Estimated by a model fitted to DFT

P-4m2 InGaSb2(100) [zincblende (110)] on Pn-3m Ag2O(100) by surrogate r2SCAN+rVV10 → W_sep 1.53 J m-2
P42/mnm TaO2(101) grown on Pmc21 ScAlN2(100) [wurtzite (11-20)] by surrogate r2SCAN+rVV10 (remark: this method failed a lab check: work of separation) → W_sep 2.79 J m-2
P4/mmm SrNb4O6(001) grown on Cmcm TaB(010) by surrogate r2SCAN+rVV10 → W_sep 2.24 J m-2
I4/mmm VNi3(001) grown on Fm-3m SrO(100) by surrogate r2SCAN+rVV10 (remark: this method failed a lab check: work of separation) → W_sep 2.2 J m-2
Al3Sc(111)/GeO2(0001) (quartz type) stack by surrogate r2SCAN+rVV10 (remark: this method failed a lab check: a work of adhesion's change between two substrates) → W_sep 0.58 J m-2
P4/mmm CoPt(001) grown on Im-3 IrP3(100) by surrogate r2SCAN+rVV10 (remark: this method failed a lab check: work of separation) → W_sep 4.2 J m-2
Pm-3m YbIn(111) grown on P42/mnm TiO2(101) by surrogate r2SCAN+rVV10 (remark: this method failed a lab check: work of separation) → W_sep 1.83 J m-2
P21/m HfSe3(10-1) grown on R-3m SrUO4(01-12) by surrogate r2SCAN+rVV10 → W_sep 0.61 J m-2